# ML estimates for possibly hypothetical materials

ML-r²SCAN run on Ga2AsSb(001) contacted by diruthenium phosphide finished: interface energy = 0.82 J/m²
ML-r2SCAN+rVV10 run on P21/c XeF3(11-1) on Fm-3m YN(100) (remark: this method failed a lab check) finished: work of separation = 2.23 J/m²
ML-r²SCAN run on Sc2Ni2Cu(10-1) slab (C2/c, #15) finished: work function = 3.50 eV
ML-r2SCAN with HSE06 band edges run on AlGaN2(000-1) contacted by tungsten diboride (remark: this method failed a lab check) finished: electron barrier = 0.89 eV
ML-r2SCAN+rVV10 run on a-Ga44Te34S22 (remark: a learned potential made the glass) finished: density = 4.79 g/cm³
an ML model of a calculation of effective masses (r2SCAN on HSE06's structure, without spin-orbit coupling) run on Na6Mn3B2S12 (P-1, #2) finished: mean hole mass = 3.3 mₑ
ML-r²SCAN run on K2Cu2SO6 (C2/m, #12) finished: mean electron mass = 12.6 m_e
ML-r²SCAN run on InAlAs2(001) contacted by Hf2Ni finished: interface energy = 0.04 J/m²
ML-r²SCAN run on (La,Al)O_x-inserted amorphous SiO2/HfO2 (inserted cations: 75% La, 25% Al) (remark: a learned potential made the glass; this method failed a lab check; the HfO2 is largely crystalline) finished: threshold shift = -0.507 V
ML-r²SCAN run on ScPtGe2 (Immm), Ge and Pt on each other's sites, charge: 0 finished: energy to exchange two nearby atoms = 1.47 eV
ML-r²SCAN run on InScP2 (I-42d, #122) (remark: without LO-TO splitting) finished: top optical phonon = 360 cm-1
ML-r2SCAN+rVV10 with HSE06 band edges run on fcc gold(111) contact to half-Heusler HoAuSn(110) (remark: this method failed a lab check; 4f levels left out) finished: electron barrier = 0.09 eV
ML-GGA-PBEsol run on LaPtSn3(201) slab (P2_1/m, #11) finished: work function = 3.94 eV
ML-r²SCAN run on In2IrGa3 (P6_3/mmc, #194) finished: plasma frequency = 4.95 eV
ML-r²SCAN run on Pt (P4_132, #213), dilute Y solute finished: heat of solution from its element = -3.82 eV
ML-r²SCAN run on Ba4Sb2Te (I-42d) finished: electronic permittivity by r2SCAN = 8.2